Properties predicted by machine learning for real and hypothetical materials (not calculations).

compound; space group; theory; E_vac − E_F [eV]
Ti2PdSi2(111) slab; P4/mbm; ML-r2SCAN; 4.41